These notes report only estimates from a machine-learned model of what the named methods would give, not calculations or measurements. Some random noise has been added.

For reference, the ML-r²SCAN segregation energy (best interface site versus semiconductor bulk, negative values favour pile-up) for a single vanadium interstitial at the RhGe (MnP type)/Si (100) interface (remark: an idealized interface) is -1.5 eV.
Property: association energy (> 0 is attractive) for neutral defects; system: the Cr_{Si}–Pd_{i} complex in zinc blende Si0.5Ge0.5 (F-43m, No. 216, compositionally ordered alloy); ML-HSE value: 1.22 eV.
At the ML-HSE level, the association energy (isolated defects minus complex) for neutral pair from neutral constituents for As on C's site next to Sc on Si's site in 3C-SiC (F-43m) is 1.7 eV.
For a system consisting of the Si_N–Au_B complex in h-BN, the ML-HSE pair binding energy (positive if bound) for neutral pair from neutral constituents is 5.16 eV.
With the ML-r²SCAN functional, the segregation energy per dopant atom for an interstitial ruthenium atom located at the Si (110)/Al boundary (remark: an idealized interface) works out to about -3.5 eV.
